These calculated values have been blurred a little, so none is exact.

What does approximate HSE06 give for the E_CBM - E(1+/2−) of Hf on Al's site next to a vacancy of Al in rhombohedral LaAlO3 (R-3c) (remark: the host may rearrange around Hf_Al–v_Al(+1))? about 4.3 eV.
Evaluating the E_CBM - E(1−/3−) for the Al_Hf–Sr_Hf pair in ferroelectric orthorhombic HfO2 (remark: the host may rearrange around Al_Hf–Sr_Hf(-1)) with approximate HSE06 gives 4.06 eV.
The table lists the approximate HSE06 E_CBM - E(3−/4−) for Ge vacancy in diamond-cubic Ge (Fd-3m) as about 0.47 eV.
For Zr on La's site next to a vacancy of La in hexagonal La2O3 (P-3m1) (remark: the host may rearrange around Zr_La–v_La(0)), the E_CBM - E(0/2−) expected from approximate HSE06 is about 4.1 eV.
Density functional theory with approximate HSE06 puts the E_CBM - E(0/1−) for the Al_Ge–Ga_Ge pair in diamond-cubic Ge (remark: Al_Ge–Ga_Ge(0) may not be converged; Al_Ge–Ga_Ge(-1) may not be converged) at about 0.37 eV.
What does approximate HSE06 give for the E_CBM - E(2+/0) of the Al_Zn–H_i pair in zinc-blende ZnS (F-43m)? 2.52 eV.
For the N_O–Ta_Hf pair in HfZrO4 (hafnium zirconium oxide) (Pc, an ordered alloy), approximate HSE06 gives the E_CBM - E(2+/0) as 3.77 eV.
Here the E_CBM - E(2+/1+) for Si on Ga's site next to Si on Ga's site in zinc-blende GaP (F-43m) is given by approximate HSE06 as 0.4 eV.
Modelling the F_O–Zn_Ga pair in monoclinic Ga2O3 with approximate HSE06, one finds that the E_CBM - E(1+/0) is 3.9 eV.
The short answer is that the approximate HSE06 E_CBM - E(2+/0) for the F_O–P_Ge pair in hexagonal GeO2 (remark: F_O–P_Ge(0) has rearranged away from the named sites) is about 1.6 eV.
Applied to Hf on Ge's site next to N on O's site in α-quartz GeO2 (P3121) (remark: the host may rearrange around Hf_Ge–N_O(+2)), approximate HSE06 gives the E_CBM - E(2+/1+) as 3.63 eV.
For S on Ge's site next to Sn on Ge's site in diamond-cubic Ge (Fd-3m), we find the approximate HSE06 E_CBM - E(1+/0) to be about -0.11 eV.
Approximate HSE06 predicts the E_CBM - E(2−/3−) for the Ti_Si–H_i pair in β-Si3N4 (remark: some electrons of Ti_Si–H_i(-3) may be the host's own) to be 0.3 eV.
Here the E_CBM - E(1−/2−) for Ca on Ga's site next to Zn on Ga's site in beta-Ga2O3 (C2/m) is given by approximate HSE06 as about 3.0 eV.
For the V_Ge defect in zinc-blende SiGe (an ordered alloy) (remark: v_Ge(+1) can rearrange into a lower defect; v_Ge(0) can rearrange into a lower defect; at or just beyond a band edge in HSE06), we find the approximate HSE06 E_CBM - E(1+/0) to be 1.3 eV.
The approximate HSE06 data give the E_CBM - E(1−/2−) for the Si_In–V_In pair in CuAu-type InGaAs2 (an ordered alloy) as about 0.2 eV.
When the N_O–Si_Y pair in cubic Y2O3 is treated with approximate HSE06, the E_CBM - E(1+/0) is 3.98 eV.
